Machine-learning estimates, not calculations

compound; space group; system; theory; result
wurtzite GaN; -; complex of a Be interstitial and a Li_i interstitial; surrogate HSE06; neutral complex dissociation energy -0.13 eV
α-quartz SiO2; P3221; complex of B substituting for Si and an extra, interstitial O atom; ML-HSE06; binding energy of the -3 complex -1.65 eV